According to ML-r2SCAN+rVV10, a-Hf12.8W13.1Ba4.6O69.5 (remark: a learned potential made the glass) has a mean bond length of 2.14 Å.